Surrogate-model predictions

Compound, Method, Remark, Work of separation [J/m²]
Mo₃B₂(100)/Mg(10-10), ML-predicted r²SCAN+rVV10, -, 2.8
Ti(0001) on Li-ended LiAlO2(101) (γ-LiAlO2 structure), ML-predicted r²SCAN+rVV10, this method failed a lab check: a work of adhesion's change between two substrates, 1.35
ScB₂(10-11)/CaSe(100), ML-predicted r²SCAN+rVV10, this method failed a lab check: work of separation, 0.82
Pm-3m HfRu(110) on Fm-3m Pb(111), ML-predicted r²SCAN+rVV10, -, 2.33
Ti(0001)/Al-terminated Ti₂AlN(0001) interface, ML-predicted r²SCAN+rVV10, "this method has passed no lab check, and failed one on pairs that react", 3.92
Bi₂O₃(10-1)/Sr₂TiO₄(001), ML-predicted r²SCAN+rVV10, -, 0.58
HfRu(110)/YF₃(010), ML-predicted r²SCAN+rVV10, this method failed a lab check: work of separation, 1.13
Zr₃Te(100)/CrB₄(101), ML-predicted r²SCAN+rVV10, -, 3.4
Pm-3m LuMg(110) on F-43m CuI(110), ML-predicted r²SCAN+rVV10, this method failed a lab check: work of separation, 1.5
Pmmn Ag3Sn(001) on P-4m2 CdZnTe2(001) [zincblende (100)], ML-predicted r²SCAN+rVV10, this method failed a lab check: work of separation, 0.6
TiAl₃(101)/ScRh₃(111), ML-predicted r²SCAN+rVV10, -, 4.2
LaPd₃(100)/PdHg(101), ML-predicted r²SCAN+rVV10, -, 2.57
SrRuO₃(100)/HfRu(110), ML-predicted r²SCAN+rVV10, -, 3.48
AlN(0001)A/K₃Sb(10-10), ML-predicted r²SCAN+rVV10, -, 1.09
P63/mmc Dy(10-10) on Pnma ZrGe(010), ML-predicted r²SCAN+rVV10, -, 2.58
AgMg(110)/TaN-terminated ε-TaN-type TaN(0001) interface, ML-predicted r²SCAN+rVV10, "this method has passed no lab check, and failed one on pairs that react", 2.32
C2/m CuAl(10-1) on Imm2 SrSi6N8(010), ML-predicted r²SCAN+rVV10, this method failed a lab check: work of separation, 2.3
SiGe(110)/TmOI(001), ML-predicted r²SCAN+rVV10, -, 0.3
C2/m NbSb2(10-1) on Fd-3m YRh2(111), ML-predicted r²SCAN+rVV10, -, 2.49
hexagonal Co(0001)/PbS(100), ML-predicted r²SCAN+rVV10, this method failed a lab check: work of separation, 1.85
Fm-3m Cs2ZrCl6(100) on I23 Bi12SiO20(100), ML-predicted r²SCAN+rVV10, -, 0.33
PdCu₃(100)/LiZn(111), ML-predicted r²SCAN+rVV10, -, 2.53
Co₂MnAl(110)/SrRuO₃(100), ML-predicted r²SCAN+rVV10, -, 3.09
BaO(100)/KZnF₃(110), ML-predicted r²SCAN+rVV10, -, 0.44